Estimated by a model fitted to DFT

Sr2Nb2O7(010) covered by Bi(0001) by ML-predicted r²SCAN+rVV10 (remark: this method failed a lab check: work of separation) -> separation work 0.33 J/m2